Q: What does ML-r2SCAN with HSE06 band edges give for a C dopant on a N site in triclinic Mg4ZrN4 [P-1] (remark: further charges may be stable)?
A: The E(0/+) - E_VBM is 0.70 eV.

Task: estimate the ML-r2SCAN+rVV10 with HSE06 band edges result for a Te antisite on the Sc site in tetragonal Sc2GeTe [I-42d] (remark: further charges may be stable).
Answer: E(0/+) - E_VBM 0.24 eV